Surrogate-model predictions

anatase TiO2, interstitial Cl next to interstitial H by ML-predicted HSE06 → binding energy (positive if they attract) (Fermi level at the conduction band's bottom) 0.37 eV
InGaZnO4 (P2/m), strontium substituting for gallium next to interstitial lithium, an ordered alloy by estimated HSE06 → energy released by the reaction Sr_Ga(0) + Li_i(+1) → Sr_Ga–Li_i(+1) 0.26 eV
wurtzite GaN, nearest-neighbor pair of hafnium at a gallium site and carbon in place of one nitrogen atom by ML-HSE06 → binding energy for all-neutral constituents 2.91 eV
molybdenite (MoS2) (P63/mmc), nearest-neighbor pair of sodium at a molybdenum site and magnesium at a molybdenum site by ML-estimated HSE06 → neutral binding energy 1.82 eV
wurtzite AlN (P63mc), Mn substituting for Al beside B in place of one Al atom by ML-estimated HSE06 → binding energy (positive if they attract) (B_Al(0) + Mn_Al(+2) → B_Al–Mn_Al(+2)) 0.45 eV
rutile SnO2 (P42/mnm), complex of lutetium in place of one tin atom and magnesium substituting for tin by ML-HSE06 → neutral complex dissociation energy 1.41 eV
Hf0.5Zr0.5O2 in hafnia's polar orthorhombic form, with Hf and Zr in alternate (001) planes, Fe_Hf substitutional defect directly beside one Ti atom in place of a host Hf atom by ML-estimated HSE06 → pair binding energy (Fe_Hf(-2) + Ti_Hf(-2) → Fe_Hf–Ti_Hf(-4)) -0.44 eV
rhombohedral LaAlO3, complex of substitutional In on the Al site and P at a site normally held by La at nearest-neighbour separation by ML-HSE06 → association energy for In_Al(+1) + P_La(+2) → In_Al–P_La(+3) 0.3 eV
wurtzite ZnO, nearest-neighbour configuration of P substituting for Zn and an extra Be atom between lattice sites by ML-estimated HSE06 → pair binding energy (P_Zn(+1) + Be_i(+2) + e⁻ → P_Zn–Be_i(+2)) -0.19 eV
polar orthorhombic HfO2, P_O substitution paired with tantalum substituting for hafnium by surrogate HSE06 → Fermi-level-dependent binding energy at the host's own trapped hole's level -0.92 eV
zinc-blende GaP, 1NN complex of substitutional C on the P site with Ti at a site normally held by Ga by ML-HSE06 → fixed-charge binding energy for C_P(-1) + Ti_Ga(+1) → C_P–Ti_Ga(0) 0.56 eV
monoclinic ZrO2, substitutional Y on the Zr site in the first coordination shell of Mg substituting for Zr by estimated HSE06 → complex binding energy, Mg_Zr(+1) + Y_Zr(-1) → Mg_Zr–Y_Zr(0) 0.76 eV
4H-SiC, In on C's site next to interstitial O by estimated HSE06 → binding energy (attraction positive) for In_C(+1) + O_i(0) → In_C–O_i(+1) 1.31 eV
zinc-blende GaAs, Se_As substitution paired with an extra, interstitial Mn atom by surrogate HSE06 → binding energy (positive if they attract) (Se_As(+1) + Mn_i(+1) → Se_As–Mn_i(+2)) -0.24 eV
α-Al2O3, one I atom in place of a host O atom adjacent to Co at an interstitial site by surrogate HSE06 → association energy for I_O(-1) + Co_i(-1) → I_O–Co_i(-2) 0.8 eV
silicon, substitutional P on the Si site as a nearest neighbour of the Cr_i defect by ML-predicted HSE06 → binding energy associated with P_Si(+1) + Cr_i(0) → P_Si–Cr_i(+1) 0.13 eV
sphalerite ZnTe, nearest-neighbour configuration of Al at a site normally held by Zn and the K_i defect by estimated HSE06 → binding energy at E_F = the valence band's top -0.28 eV
quartz-type GeO2, Sn_Ge substitutional defect as a nearest neighbour of Li on the Ge sublattice by ML-HSE06 → binding energy for all-neutral constituents 0.8 eV
sinoite (Si2N2O), C on N's site next to Hf on Si's site by ML-estimated HSE06 → pair binding energy for a Fermi level at mid-gap -0.18 eV
diamond, interstitial C next to interstitial Cr by ML-estimated HSE06 → binding energy associated with C_i(0) + Cr_i(+2) → C_i–Cr_i(+2) 3.54 eV
BN (F-43m), W-on-B substitution with one Nb atom in place of a host B atom as its nearest neighbour by estimated HSE06 → pair binding energy at total charge 0 1.76 eV
ceria (CeO2) (Fm-3m), Sr on Ce's site next to Zr on Ce's site by ML-estimated HSE06 → binding energy associated with Sr_Ce(-1) + Zr_Ce(0) → Sr_Ce–Zr_Ce(-1) 0.51 eV
zinc-blende InP, empty In lattice site next to Te on the P sublattice by ML-estimated HSE06 → pair binding energy (Te_P(+1) + v_In(-1) → Te_P–v_In(0)) 1.17 eV
β-Ga2O3, single Co interstitial in the first coordination shell of As on the Ga sublattice by surrogate HSE06 → complex binding energy for total charge +2 -0.16 eV